Surrogate-model predictions

I4/mmm In(101) on P63/mcm Sc5Ge3(0001)
functional: ML-predicted r2SCAN+rVV10
ideal work of separation: 2 J m⁻²

bismuth(01-12)/strontium carbonate (101) interface
functional: ML-predicted r2SCAN+rVV10
remark: this method failed a lab check: work of separation
ideal work of separation: 0.2 J m⁻²

lanthanum(111)/lanthanum aluminate (11−20) interface
functional: ML-predicted r2SCAN+rVV10
remark: this method failed a lab check: a work of adhesion's change between two substrates
ideal work of separation: 1.7 J m⁻²

InGaSb2(100) [zincblende (110)]/Ca4As2O(001) interface
functional: ML-predicted r2SCAN+rVV10
ideal work of separation: 0.6 J m⁻²

R-3m Ti8C5(0001) on P42/ncm AuI(001)
functional: ML-predicted r2SCAN+rVV10
remark: this method failed a lab check: work of separation
ideal work of separation: 2.1 J m⁻²

P63/mmc BaAgP(10-10) on Pnma GeS(100)
functional: ML-predicted r2SCAN+rVV10
ideal work of separation: 0.6 J m⁻²

niobium diselenide (0001)/indium arsenide (110) interface
functional: ML-predicted r2SCAN+rVV10
remark: this method failed a lab check: work of separation
ideal work of separation: 0.4 J m⁻²

Ni3Sn4(100)/triiron silicide (100) interface
functional: ML-predicted r2SCAN+rVV10
ideal work of separation: 3.9 J m⁻²